compound, symmetry, system, functional, remark, result
SrTiOF4, Pbcm, -, ML-r²SCAN, -, hole effective mass mh* 3.6 m_0
Pa4PtZn2(201) surface, Cmmm, -, ML-r²SCAN, -, electron work function 3.52 eV
barium metaniobate, P2_1/c, "neutral Ba-site vacancy, under barium-rich conditions", ML-r²SCAN, -, energy of formation 10.72 eV
RbLu5Nb4O18, Cm, -, ML-r²SCAN, -, me* 8.3 m_0
VAu2(ZrN)8·8H2O, P-1, -, ML-r²SCAN+rVV10, -, me* 3.2 m_0
Mg16Al12F, Cm, -, ML-r²SCAN, -, formation enthalpy -0.14 eV atom⁻¹
ZrFePd6, P4/mmm, -, "ML-r²SCAN, from the Fermi surface", -, ⟨ωp⟩ 3.27 eV
lutetium niobate(11-1) surface, C2/c, from the bulk band edges, ML-HSE, -, ionization energy 6.66 eV
ZrO2(11-1) (P2_1/c) on a Ba2OTe(001) (P4/nmm) substrate, -, -, ML-r²SCAN+rVV10 with HSE06 band edges, -, valence band offset of ZrO2 with respect to Ba2OTe -2.70 eV
In2Ge3Te8Pb2, P-4m2, -, ML-r²SCAN+rVV10, -, formation enthalpy -0.23 eV atom⁻¹
Sr2SeTe(100) surface, P4/mmm, from the bulk band edges, ML-HSE, -, ionization energy 4.95 eV
Mn2Fe5Co2Ag(211) surface, F-43m, -, ML-r²SCAN, -, electron work function 4.07 eV
AuAlO2(10-13) surface, P6_3/mmc, -, ML-RPBE, -, RPBE-calculated oxygen adsorption energy ΔE_O* 2.85 eV
Ca4ZrRh6O15, C2/m, -, ML-HSE, -, formation enthalpy -1.88 eV atom⁻¹
amorphous Si77Ca19As4 oxide, -, -, ML-r²SCAN with HSE06's shift, a learned potential made the glass; this method failed a lab check, predicted E_Tauc 6.31 eV
Os3Mn on amorphous ZrO2, -, -, ML-r²SCAN, a learned potential made the glass, work of separation with slabs frozen at the interface geometry 2.41 J m⁻²
Li4Mg3Zn2S7, P-4, temperature: 300, ML-r²SCAN, -, direction-averaged phonon thermal conductivity of the isotopically pure crystal at room temperature from the Boltzmann transport equation with r2SCAN 8.0 W m⁻¹ K⁻¹
nickel fluoride, P4_2/mnm, temperature: 300 K, ML-r²SCAN, -, lattice contribution to thermal conductivity in the isotopically pure limit 20.0 W m⁻¹ K⁻¹
B9H17C3SN, P2/c, -, ML-HSE, -, predicted bandgap 5.03 eV
bcc gallium, Im-3m, Zr as a dilute alloying solute, ML-r²SCAN, -, heat of solution ΔH_sol from the pure element -1.34 eV
IrNb3(VO4)6, R3, -, ML-r²SCAN, without LO-TO splitting, highest phonon wavenumber at q = 0 (without LO–TO splitting) 1039 cm^-1
ReGa, P21/m, (210) surface, ML-r²SCAN, -, electron work function 4.64 eV
Fm-3m BaTe(100) on Fm-3m Li2Se(110), -, -, ML-r²SCAN+rVV10, this method failed a lab check, W_sep 0.40 J m⁻²
Zn2OS, I-42d, substitutional Li on the Zn site, ML-HSE, further charges may be stable, transition level ε(0/-) measured from the VBM 0.43 eV